Values estimated by a neural network for possibly hypothetical materials

[ML-r2SCAN+rVV10] cubic Cu3NbS4(110)/cubic Si(110) interface, coincidence cell 2 (remark: this method failed a lab check): work of separation = 1.2 J m⁻²
[ML-r2SCAN+rVV10] R-3m B6O(01-12) on I-4 ZnGa2S4(100) (remark: this method failed a lab check): work of separation = 1.7 J m⁻²
[ML-r2SCAN+rVV10] cubic V3Si(110)/skutterudite IrAs3(100) interface (remark: this method failed a lab check): work of separation = 4.1 J m⁻²
[ML-r2SCAN+rVV10] Fm-3m DyH2(111) on Fm-3m Xe(111) (remark: this method failed a lab check): work of separation = 0.2 J m⁻²
[ML-r2SCAN+rVV10] Fm-3m LiF(100) on C2/c CaAl4O7(100) (remark: this method failed a lab check): work of separation = 0.7 J m⁻²
[ML-r2SCAN+rVV10] cubic SrTiO3(110)/rhombohedral Ga2O3(01-12) interface, coincidence cell 2 (remark: this method failed a lab check): work of separation = 1.7 J m⁻²
[ML-r2SCAN+rVV10] 2H delafossite AgAlO2(11-20)/orthorhombic BiVO4(010) interface (remark: this method failed a lab check): work of separation = 1.1 J m⁻²
[ML-r2SCAN+rVV10] Fm-3m MgO(100) on Pnma LaGaO3(100) (remark: this method failed a lab check): work of separation = 0.9 J m⁻²
[ML-r2SCAN+rVV10] P-3m1 BaMg2Sb2(10-11) on P63/mmc YCuO2(10-10) (remark: this method failed a lab check): work of separation = 0.7 J m⁻²
[ML-r2SCAN+rVV10] bct In(101)/rhombohedral AlF3(0001) interface (remark: this method failed a lab check): work of separation = 0.3 J m⁻²
[ML-r2SCAN+rVV10] monoclinic Ga2Se3(010)/cubic GaN(110) interface (remark: this method failed a lab check): work of separation = 1.1 J m⁻²
[ML-r2SCAN+rVV10] P63/mmc BN(0001) on P-6m2 MoP(10-10) (remark: this method failed a lab check): work of separation = 0.4 J m⁻²